Estimates, from a fitted model

# ML-estimated static dielectric constant; ML-estimated bulk modulus [GPa]
Ba₂GaBr₂F₅, 9 40.6
BaNi3Se4, 14 56
AgYS₂, 14 61
NaLaO₂, 19 78
K₃BaLa₂F₁₁, 9 48.3
Yb₃Pr₃Hf₃Nb₄O₂₅, 23 158
HfLi2O4Sr, 13 99
NaV2S5, 12 35.2
YYbO3, 19 153
Li2CaO4, 10 64
F, 2.8 4.01
Ca₁₀Y₂Si₃O₁₉, 12 108
BaLaAlO₄, 19 111
HEu₄(GaN₂)₃ (space group Im3̄m, No. 229), 17 105
CaZr₂SnO₆, 39 130
NiSi2(NO4)2, 4.9 43.3
ZrZnO3, 22 176
Ba₄NdB₃O₁₀, 12 76
Ti₃(AlO₃)₄ (space group I4̄3d, No. 220), 15 194
SnCl4 (space group Pa-3), 4.6 7.8
NaC4O3N2H4I, 4.6 11.7
CaY₂AlNO₈, 12 121
Ba₁.₉₂Er₀.₀₃₂Nd₀.₀₀₈Ce₀.₀₄NiGe₂O₇, 9 91
CaH₄Ba₂C₆N₆O₈, 7.0 41.5
In4Co3Mo3Bi6Se27, 26 33.8
Na₁₄Cr₂ON₈, 10 49.4
Ga₂CuP₄O₁₄, 6.2 63
Sr₂LaNbO₆, 33 125
Ca₅Nb₀.₄₂P₃.₅₈O₁₅, 10 85
Be₅Fe₃Si₃H₃O₁₇, 9 114